We used a machine-learned model to estimate what the named method would give for every value below; these are not calculations or measurements. Some random noise has been added.

Turning to a dopant-vacancy complex of composition Bi3V in Si (Fd-3m) after capturing the Fe interstitial, the ML-predicted HSE06 interstitial trapping energy (energy before capture minus energy after, neutral charge states throughout) amounts to 1.53 eV.
For a system consisting of Si with one Zn atom in place of a host Si atom sitting right next to the Br_Si substitutional defect (remark: all defects neutral), the ML-predicted HSE06 defect-defect binding energy is 2.8 eV.
ML-predicted HSE06 predicts the defect-pair binding energy for the Pt_Si substitutional defect adjacent to Ag at a site normally held by Ge in SiGe, ordered as zinc blende (the real alloy is random) (remark: all defects neutral) to be 0.5 eV.
If ML-predicted HSE06 is used for interstitial Mo next to a substitutional C atom in Si, the resulting neutral complex binding energy is about 0.1 eV.
Entry for the nearest-neighbour configuration of a substitutional Mo atom and interstitial Mn in germanium: ML-predicted HSE06 defect binding energy (pair and separate parts all uncharged, positive means bound) = about 2.1 eV.
[ML-predicted HSE06] The binding energy for the 1NN complex of an extra Na atom between lattice sites with Co substituting for Ge in SiGe (remark: all defects neutral) is 1.1 eV.
For the attachment energy (one extra neutral interstitial joining a neutral cluster, positive if bound) of the defect in Ge made by adding an extra H atom between lattice sites to the TeV cluster, ML-predicted HSE06 yields 2.2 eV.
Property: pair binding energy (neutral charge states, negative if unbound); system: the nearest-neighbour pair of the H_i defect and a single Cd atom replacing Ge in germanium; ML-predicted HSE06 value: about 1.7 eV.
What does ML-predicted HSE06 give for the complex binding energy (sum of the two neutral formation energies minus that of the neutral pair) of a single Sb atom replacing Si and the Au-on-Si substitution side by side in SiGe, ordered as zinc blende (the real alloy is random)? about 1.42 eV.
For one N atom in an interstitial position bound to a vacancy whose nearest neighbours include one Al in germanium, ML-predicted HSE06 gives the trap binding energy (last interstitial only, all species neutral, positive if trapped) as 3.7 eV.
Applied to the nearest-neighbour pair of one S atom in an interstitial position and substitutional C in Ge (Fd-3m), ML-predicted HSE06 gives the neutral binding energy (referenced to the two isolated neutral defects, positive if pairing is favoured) as about 1.1 eV.
Checked the ML-predicted HSE06 pair binding energy (neutral charge states, negative if unbound) for a substitutional C atom immediately neighbouring S at a site normally held by Si in silicon and got 0.9 eV.
The ML-predicted HSE06 number for the incremental binding energy (separate cluster and interstitial minus the combined complex, all neutral) of a single S3V defect in Si (Fd-3m) after capturing the Zn_i defect is 2.4 eV.
The value we adopt for the ML-predicted HSE06 sequential binding energy (energy with which the preformed neutral cluster holds one further neutral interstitial) of the Cr interstitial bound to the Bi4V cluster in silicon is 0.5 eV.
Property: sequential binding energy (energy with which the preformed neutral cluster holds one further neutral interstitial); system: a vacancy with three Be on neighbouring lattice sites in Ge (Fd-3m) with interstitial vanadium attached; ML-predicted HSE06 value: 2.37 eV.
If ML-predicted HSE06 is used for SiGe, ordered as zinc blende (the real alloy is random) with one Be atom in place of a host Ge atom sitting right next to an extra Hf atom between lattice sites, the resulting neutral-pair binding energy is 2.3 eV.
With ML-predicted HSE06, the complex binding energy (sum of the two neutral formation energies minus that of the neutral pair) for Si containing the Sn_Si substitutional defect and interstitial Ta as nearest neighbours is about -0.14 eV.
Question: For a monovacancy with two Ge substituted in its first shell in Si (Fd-3m) after capturing an interstitial Sc atom (remark: all defects neutral), what is the interstitial trapping energy in ML-predicted HSE06? Answer: about 3.2 eV.
